# Surrogate-model predictions for known or invented materials (not calculations)

ML-r2SCAN shifted to the HSE06 gap gives K8Ru3H8 [C2/m] a direct contribution to the absorption coefficient at 589 nm of 12.0 per μm.

ML-r2SCAN+U shifted to the HSE06 gap predicts that Sr3VFeO7 [I4mm] has a direct contribution to the absorption coefficient at 589 nm of 0.0 per μm.

ML-DFT-r2SCAN predicts that Sc16Ga8Cu7Pd [P4/mmm] has a minimum unscreened plasma energy over polarizations of 2.48 eV.

ML-r2SCAN+rVV10 predicts that NaMgIrH6 [P4/nmm] has a minimum lattice thermal conductivity κ_min of 1.15 W/mK.

ML-DFT-r2SCAN predicts that Ca7Zn5Ni2Bi2Ru [C2] has a 400–700 nm absorption cross section per volume of a sphere in water in the small-particle limit of 19.2 μm²/μm³.

ML-DFT-r2SCAN predicts that Ba2Sr5 [R-3m] has a cell volume per atom of 51.6 Å³/atom.

ML-DFT-r2SCAN predicts that BaAlB14 [Imma] has a reflectivity (450 nm) of 27.0 %.

ML-DFT-r2SCAN gives TeSi2 [P6/mmm] a 400–700 nm absorption cross section per volume of a sphere in water in the small-particle limit of 9.8 μm²/μm³.

ML-r2SCAN+U gives V6B4O17 [P1] an estimated smallest direct band-gap energy Eg,dir of 0.50 eV.

ML-DFT-r2SCAN predicts that NiAl6Si2 [P-62m] has a solar absorptance of an opaque sample of 30.8 %.

ML-DFT-r2SCAN predicts that Sc3TaGe2N2 [R-3m] has an elastic modulus of 215 GPa.

ML-r2SCAN+rVV10 gives ordered In0.75Al0.25Cu [I-42m] a 700–1350 nm absorption cross section per volume of a sphere in water in the small-particle limit of 3.01 μm²/μm³.